Crystal; Functional; Remark; Elastic modulus [GPa]
amorphous Al55Hf30W15 oxide; ML-r²SCAN+rVV10; a learned potential made the glass; 122
niobium-selenium-sulfur glass (21 at.% Nb, 49 at.% Se and 30 at.% S); ML-r²SCAN+rVV10; a learned potential made the glass; 22.2